Properties predicted by machine learning for materials that may not exist (not calculations).

formula & theory & remark & Young modulus [GPa] \\
\hline
amorphous Mg76Al21Ge3 oxide & ML-r2SCAN+rVV10 & a learned potential made the glass & 127 \\
a-Sb$_{22}$Ge$_{18}$Si$_{60}$ & ML-r2SCAN+rVV10 & a learned potential made the glass & 77 \\
Co$_{67}$Si$_{21}$B$_{12}$ metallic glass & ML-r2SCAN meta-GGA & a learned potential made the glass; the modulus is about 15% above a fully relaxed glass's & 184 \\
amorphous Mo88P12 oxide & ML-r2SCAN+rVV10 & a learned potential made the glass & 42 \\